Estimates, from a fitted model

Columns: ML-estimated electron affinity [eV]; ML-estimated linear thermal expansion coefficient [ppm/K]; ML-estimated Debye temperature [K]; ML-estimated electronic permittivity; ML-estimated mean atomic volume [Å³/atom]
ClF | 4.10 43.4 167 2.9 20.0
SH6NSnBr3 | 3.29 29.2 169 3.8 17.39
LiCO | 2.30 24.2 492 2.7 10.17
SrTe0.5Se0.5 | 2.35 14.6 230 5.0 33.4
AgCl0.7Br0.3 | 4.12 32.5 152 4.3 22.2
Cu4Cd2Rb2Ge2Se9 | 3.81 13.7 205 6.6 25.2
GaH6C2SeBr3 | 2.98 29.4 156 3.2 17.21
Cs2Zn3Pt3Se7 | 3.02 19.5 161 6.3 26.7
GaNa2I5 | 3.32 32.4 117 3.6 39.0
Ba0.9Ca0.1O [Fm-3m] | 0.77 16.0 295 3.8 20.5
HfH6CNCl3 | 2.84 26.2 221 3.0 14.03
Sr3Te3Pd2Se4 | 3.93 17.0 195 10 27.4
Ca0.11Zn0.89O | 3.99 5.5 397 3.6 12.52
SrSe4Cu2Sn | 3.86 12.9 218 7.7 25.1
Nb3SeAuF16 | 5.91 22.0 188 2.7 16.06
Cs0.99Rb0.01F | -0.79 32.9 173 2.2 27.2
germanous oxide | 3.72 15.5 380 6.1 15.04
ZnN [P63mc] | 3.83 10.2 444 7.4 11.39
As2H5SnCCl3 | 3.37 26.0 176 3.8 17.86
Tl2Te2.6Se0.4 | 4.22 23.1 122 16 32.9
Bi1.97Y0.03O3 | 2.38 14.2 232 6.0 16.53
Cu4Li6Na3Ba2Sb7 | 2.60 24.1 250 11 23.3
CdK2C4P4O4 [P21/c] | 2.38 22.4 238 3.4 19.06
Ba0.1Sr0.9Te [Fm-3m] | 2.40 15.2 203 5.4 37.2
Rb2AgBi0.5Sb0.5I6 | 3.57 28.4 119 5.8 42.2
Cd4.75Hg0.02Te4 | 4.47 5.9 154 7.4 33.0
K2BaC8Pt2N8 | 2.24 21.9 179 2.8 20.0
K7SbO5 | 0.10 26.9 269 2.8 20.8
SnH6CCl3O | 3.05 29.3 192 2.9 15.04
CsCu | 1.72 36.9 96.6 5.4 41.7
PbSrSeS | 2.79 16.2 213 7.8 28.3
AgZn2AlS4 [I-42m] | 3.88 6.7 311 5.1 20.3